Surrogate-model predictions

According to ML-HSE06, Cd on Hf's site next to F on O's site in HfO2 (Pca21) has a complex binding energy for Cd(Hf)⁺¹ + F(O)⁺¹ -> (Cd(Hf)-F(O))⁺² (positive if bound) of 0.32 eV.